ML estimates for materials that may not exist.

an ML model of a dielectric-dependent hybrid with spin–orbit coupling run on NaTaO3/La0.5Y0.5Sc0.75In0.25O3 heterostructure on a (001) KNb0.5Sb0.5O3 substrate (remark: this method failed a lab check) finished: conduction band offset Ec(La0.5Y0.5Sc0.75In0.25O3) − Ec(NaTaO3) = 2.44 eV
an ML model of a dielectric-dependent hybrid with spin–orbit coupling run on β-(AlxGa1−x)2O3 (x = 0.25)/β-Al0.25In0.25Ga1.5O3 heterostructure on a (010) β-Al0.75Ga1.25O3 substrate (remark: this method failed a lab check) finished: valence band offset Ev(β-Al0.5Ga1.5O3) − Ev(β-Al0.25In0.25Ga1.5O3) = 0.02 eV
ML-DFT-r2SCAN run on MnRh6Ti (space group P4/mmm) finished: estimated VBM–CBM gap = 0.00 eV
ML-r2SCAN+rVV10 run on BCa3NO3 (space group P6_3/mmc) finished: isotopically pure average lattice thermal conductivity at 300 K (r2SCAN, BTE) = 5.0 W/(m K)
ML-r2SCAN+rVV10 run on CuAu(101) on BaF2(111) (fluorite structure) (remark: this method failed a lab check) finished: work of separation = 0.48 J m⁻²
ML-r2SCAN+rVV10 run on CsLi2ZrCl8 (space group P-1) finished: enthalpy of formation = -1.97 eV per atom
ML-r2SCAN+D4 run on CoNiSb2Se4 (space group P2_1/m) finished: enthalpy of formation = -0.25 eV per atom
ML-DFT-r2SCAN run on BaAgCuSiTe4 (space group Cc), (010) surface finished: surface energy = 0.33 J m⁻²
ML-DFT-HSE06 run on Be6MnO49P12V8 (space group P-1) finished: high-frequency relative permittivity = 3.13
ML-r2SCAN+rVV10 run on Te8Y7 (space group Fm-3m) finished: bulk modulus = 59 GPa
ML-DFT-r2SCAN run on Cr2Cu3Zn (10-10) (space group P-3m1) finished: E_vac − EF = 4.35 eV
ML-HSE06 with spin–orbit coupling run on In0.75Ga0.25As0.75P0.25/GaSb heterostructure on a (001) InP substrate (remark: this method failed a lab check) finished: conduction band offset Ec(GaSb) − Ec(In0.75Ga0.25As0.75P0.25) = 0.86 eV
ML-r2SCAN+rVV10 run on Rb3Mg6Al2As7 (space group P21) finished: bulk modulus = 37.9 GPa
ML-r2SCAN+U run on O4RuTi (space group Cmmm) finished: mh* = 1.67 m₀
ML-HSE06 with spin–orbit coupling run on GaAs0.25P0.75/In0.125Al0.3125Ga0.5625As on GaAs(001) (remark: this method failed a lab check) finished: conduction band offset Ec(In0.125Al0.3125Ga0.5625As) − Ec(GaAs0.25P0.75) = 0.02 eV
ML-DFT-r2SCAN run on BiRh2Sr (space group Amm2) finished: estimated VBM–CBM gap = 0.00 eV